Surrogate-model predictions

compound & method & separation work [J m⁻²] \\
\hline
Fm-3m LaSe(100) on I41/amd YSi2(101) & ML-estimated r2SCAN+rVV10 & 1.3 \\
CuAu3 (100)/TaN (11-20) (P-6m2) stack & ML-estimated r2SCAN+rVV10 & 3.2 \\
β-Co (100)/NbAs (001) stack & ML-estimated r2SCAN+rVV10 & 4.7 \\
R-3m Ba2PCl(01-12) on R-3c Al2O3(0001) & ML-estimated r2SCAN+rVV10 & 1.5 \\